* IrTaGe2Sb2 in P21: ML-r2SCAN meta-GGA bulk modulus 131 GPa
* NiPt2Ir9 in P4/mmm: ML-r2SCAN meta-GGA predicted band gap 0.00 eV
* Zr2Zn3Ga in R-3m: ML-PBEsol+SOC phonon-limited resistivity at 300 K 33.7 μΩ cm
* Tm2O2S(0001) [P-3m1] on top of ZrSe3(001) [P21/m]: ML-r²SCAN+rVV10 with HSE06 band edges (remark: 4f levels left out) valence offset (film less substrate) 0.04 eV